Crystal, Theory, Remark, Result
β-AlIn0.25Ga0.75O3/β-In0.5Ga1.5O3 on β-AlIn0.25Ga0.75O3(−201), an ML model of a dielectric-dependent hybrid + SOC, this method failed a lab check, valence band offset (β-AlIn0.25Ga0.75O3 relative to β-In0.5Ga1.5O3) -0.41 eV
β-Al0.5In0.25Ga1.25O3/β-Al1.5Ga0.5O3 on β-Ga2O3(010), an ML model of a dielectric-dependent hybrid + SOC, this method failed a lab check, valence band offset (β-Al0.5In0.25Ga1.25O3 relative to β-Al1.5Ga0.5O3) 0.23 eV
β-Al0.25In0.5Ga1.25O3/β-Al0.5In0.5GaO3 on β-Ga2O3(001), an ML model of a dielectric-dependent hybrid + SOC, this method failed a lab check, valence band offset (β-Al0.25In0.5Ga1.25O3 relative to β-Al0.5In0.5GaO3) -0.04 eV
β-(In0.125Ga0.875)2O3–β-AlIn0.5Ga0.5O3 heterointerface on β-Al1.25In0.25Ga0.5O3(001), an ML model of a dielectric-dependent hybrid + SOC, this method failed a lab check, valence band offset (β-In0.25Ga1.75O3 relative to β-AlIn0.5Ga0.5O3) -0.04 eV
KTa0.5Nb0.5O3/K0.5Na0.5Ta0.5Nb0.5O3 on KNbO3(001), an ML model of a dielectric-dependent hybrid + SOC, this method failed a lab check, valence band offset (KTa0.5Nb0.5O3 relative to K0.5Na0.5Ta0.5Nb0.5O3) -0.02 eV
NaTaO3/KTaO3 on La0.5Y0.5ScO3(001), an ML model of a dielectric-dependent hybrid + SOC, this method failed a lab check, valence band offset (NaTaO3 relative to KTaO3) 0.00 eV
LaGaO3–LaScO3 heterointerface on SrTiO3(001), an ML model of a dielectric-dependent hybrid + SOC, this method failed a lab check, valence band offset (LaGaO3 relative to LaScO3) -0.14 eV
LaAl0.5Lu0.5O3–PbHf0.75Ti0.25O3 heterointerface on LaInO3(001), an ML model of a dielectric-dependent hybrid + SOC, this method failed a lab check, valence band offset (LaAl0.5Lu0.5O3 relative to PbHf0.75Ti0.25O3) -0.59 eV
LaScO3–Ca0.5Pb0.5Hf0.75Ti0.25O3 heterointerface on SrTiO3(001), an ML model of a dielectric-dependent hybrid + SOC, this method failed a lab check, valence band offset (LaScO3 relative to Ca0.5Pb0.5Hf0.75Ti0.25O3) -1.16 eV
β-Al1.5In0.5O3/β-Al1.25In0.5Ga0.25O3 on β-Al1.25Ga0.75O3(010), an ML model of a dielectric-dependent hybrid + SOC, this method failed a lab check, valence band offset (β-Al1.5In0.5O3 relative to β-Al1.25In0.5Ga0.25O3) -0.10 eV
SrHf0.5Ti0.5O3–KTa0.5Nb0.5O3 heterointerface on KTaO3(001), an ML model of a dielectric-dependent hybrid + SOC, this method failed a lab check, valence band offset (SrHf0.5Ti0.5O3 relative to KTa0.5Nb0.5O3) -0.13 eV
K0.5Na0.5TaO3–KTa0.5Sb0.5O3 heterointerface on Ca0.5Pb0.5SnO3(001), an ML model of a dielectric-dependent hybrid + SOC, this method failed a lab check, valence band offset (K0.5Na0.5TaO3 relative to KTa0.5Sb0.5O3) 0.30 eV